At the ML-r2SCAN level, Na2Sr2UO2S4 in P-1 (at 300 K) shows a tunnelling contribution as a percentage of thermal conductivity of 22.0. According to ML-r2SCAN, Ca3ZrGeTeO10 in #81 (at 300 K) has a tunnelling contribution as a percentage of thermal conductivity of 24.2. At the ML-r2SCAN level, BaSi2O5 in #64 (at 300 K) shows a tunnelling contribution as a percentage of thermal conductivity of 6.4. At the ML-r2SCAN level, MgBe2P2 (magnesium beryllium phosphide) in #164 (at 300 K) shows a tunnelling contribution as a percentage of thermal conductivity of 1.7. According to ML-r2SCAN+rVV10, CaGa2Se2S2 in R-3m (at 300 K) has a tunnelling contribution as a percentage of thermal conductivity of 0.9. At the ML-r2SCAN level, Li3BaP2 (lithium barium phosphide) in #12 (at 300 K) shows a tunnelling contribution as a percentage of thermal conductivity of 11.3. At the ML-r2SCAN+U level, A-site-ordered perovskite EuCu3Fe4O12 (at 300 K) shows a tunnelling contribution as a percentage of thermal conductivity of 6.9. According to ML-r2SCAN, Fe(SO4)Cl in #2 (at 300 K) has a tunnelling contribution as a percentage of thermal conductivity of 11.8.